Rough figures, taken from calculations and perturbed at random

At the approximate HSE06 level, the complex formed by a fluorine dopant on an oxygen site and a strontium dopant on a hafnium site (F_O–Sr_Hf) in monoclinic hafnium oxide (remark: the host may rearrange around F_O–Sr_Hf(+1); the host may rearrange around Sr_Hf(0)) shows an E_bind (> 0 is attractive) for (F_O–Sr_Hf)[1+] from F_O[1+] + Sr_Hf[0] of 0.72 eV.
At the approximate HSE06 level, the complex formed by an aluminum dopant on a hafnium site and a fluorine dopant on an oxygen site (Al_Hf–F_O) in HZO (HfZrO₄) (No. 7) (an ordered alloy) shows a (0/1+) charge transition level above the VBM of 0.88 eV.
At the approximate HSE06 level, the complex formed by an oxygen dopant on a carbon site and a carbon vacancy (O_C–V_C) in 4H-silicon carbide shows a (1-/0) charge transition level above the VBM of 3.22 eV.